ML estimates for real and hypothetical materials:

We ran ML-DD-r2SCANH with spin-orbit coupling on ZnHgGe3P5 (C2, no. 5) and found that its estimated band-gap energy is 1.0 eV.
We ran ML-GW (G0W0 from HSE06) on In3BP4 (I422) and found that its estimated band-gap energy is 1.4 eV.
When Cs2MgAs2O7 (Pnc2, no. 30) is calculated with ML-G0W0 with spin-orbit coupling, the estimated band-gap energy is 7.2 eV.
When Li3SrCuTe3 (lithium strontium copper telluride) (R3m, no. 160) is calculated with ML-hybrid DFT (HSE06), the estimated band-gap energy is 2.3 eV.
When BaTiGeO5 (C2/c, no. 15) is calculated with ML-hybrid DFT (HSE06), the estimated band-gap energy is 4.2 eV.
We ran ML-hybrid DFT (HSE06) on TlSr2MnF8 (P-1) and found that its estimated band-gap energy is 3.4 eV.
When Ca4HfMg20Sb6 (Pm) is calculated with ML-hybrid DFT (HSE06), the estimated band-gap energy is 0.0 eV.
When LiGeB3 (Pa-3) is calculated with ML-hybrid DFT (HSE06), the estimated band-gap energy is 2.6 eV.
We ran ML-hybrid DFT (HSE06) on Na2MgBr4 (sodium magnesium bromide) (I-42m, no. 121) and found that its estimated band-gap energy is 5.3 eV.
We ran ML-GW (G0W0 from HSE06) on ScSnSbTe2S (P-1, no. 2) and found that its estimated band-gap energy is 0.7 eV.
We ran ML-hybrid DFT (HSE06) on the Sn-Ir-Os compound Sn4IrOs (Pa-3, no. 205) and found that its estimated band-gap energy is 0.0 eV.
When the Rh-Hg compound RhHg3 (Cmmm, no. 65) is calculated with ML-hybrid DFT (HSE06), the estimated band-gap energy is 0.0 eV.